Task: estimate the ML-r2SCAN with hybrid band edges result for the 4H-SiC/a-InO1.29N0.14 interface (remark: a learned potential made the glass; this method failed a lab check).
Answer: conduction band offset (In1O1.29N0.14 minus 4H-SiC) -1.8 eV

Task: estimate the ML-r2SCAN result for Th2CSb [R-3m].
Answer: ΔE_f -0.8 eV per atom

Q: What does ML-r2SCAN give for As2Te2O9 [Amm2]?
A: The effective mass of electrons is 1.0 m₀.

Task: estimate the ML-r2SCAN+rVV10 with HSE06 band edges result for Pt3Sn (111)/ML Bi2Te3 (remark: this method failed a lab check).
Answer: n-type Schottky barrier -0.5 eV

Q: What does ML-r2SCAN with hybrid band edges give for the GaN/a-Sr0.6Hf0.4O1.02N0.25 interface (remark: a learned potential made the glass; this method failed a lab check)?
A: The conduction band offset (Sr0.6Hf0.4O1.02N0.25 minus GaN) is 1.3 eV.

Task: estimate the ML-r2SCAN+rVV10 result for glassy La17.4Sc15.2Hf12O20.5N34.9 (remark: a learned potential made the glass).
Answer: energy of formation ΔE_f -2.4 eV per atom

Task: estimate the ML-r2SCAN with HSE06 band edges result for ScSe on 4H-SiC(0001) (remark: this method failed a lab check).
Answer: n-type Schottky barrier 1.3 eV

Task: estimate the ML-r2SCAN with hybrid band edges result for the InSb/a-ZrO2 interface (remark: a learned potential made the glass; this method failed a lab check).
Answer: conduction band offset (ZrO2 minus InSb) 2.7 eV

Task: estimate the ML model of a dielectric-dependent hybrid + SOC result for β-Al0.5In0.25Ga1.25O3/β-Al0.5Ga1.5O3 on β-In0.25Ga1.75O3(−201) (remark: this method failed a lab check).
Answer: conduction band discontinuity ΔE_c (positive if higher in β-Al0.5Ga1.5O3) 0.0 eV

Q: What does ML-r2SCAN+rVV10 give for a (10-10)-oriented surface of hexagonal Co3Zr5Si [P63/mcm]?
A: The work function Φ is 4.0 eV.

Q: What does ML-r2SCAN+rVV10 give for CoSi2 (111)/ML GeS?
A: The work per unit area to rigidly separate the interface is 1.2 J m-2.

Q: What does ML-r2SCAN+D3 give for glassy Te-Sb-As-Se (13 at.% Sb, 13 at.% As and 10 at.% Se, balance Te) (remark: a learned potential made the glass)?
A: The per-atom formation energy is 0.1 eV per atom.

Q: What does ML-r2SCAN+rVV10 give for MgBr2 (0001) [P-3m1] on a CaPtF6 (01-12) [R-3] substrate (remark: this method failed a lab check)?
A: The W_sep is 0.2 J m-2.

Q: What does ML-r2SCAN give for a (011)-oriented surface of B19 PtNb?
A: The specific surface energy is 2.4 J m-2.

Q: What does ML-r2SCAN+rVV10 give for PdTe2/ML GaSe?
A: The work per unit area to rigidly separate the interface is 0.2 J m-2.

Task: estimate the ML-r2SCAN result for NbB on ZnSe(001).
Answer: γ_int 1.5 J m-2